Values estimated by a neural network for possibly hypothetical materials.

Ca5N6Si2 (space group C2/m), point defect Pt_Ca / ML-DD-RSH-CAM (remark: further charges may be stable) / (0/−1) CTL above the VBM: 2.16 eV
indium borate (space group R-3c), point defect C_O / ML-HSE06 (remark: further charges may be stable) / (+1/0) CTL above the VBM: 2.69 eV